Machine-learning estimates for real and hypothetical materials

When the interface of YInO3 with LaScO3, coherently strained to (001)-oriented AgTa0.25Nb0.75O3 is calculated with an ML model of a dielectric-dependent hybrid+SOC (remark: this method failed a lab check), the valence band offset of YInO3 with respect to LaScO3 is 0.1 eV.
When the interface of BiScO3 with LaSc0.5Lu0.5O3, coherently strained to (001)-oriented K0.5Ag0.5TaO3 is calculated with an ML model of a dielectric-dependent hybrid+SOC (remark: this method failed a lab check), the valence band offset of BiScO3 with respect to LaSc0.5Lu0.5O3 is 0.5 eV.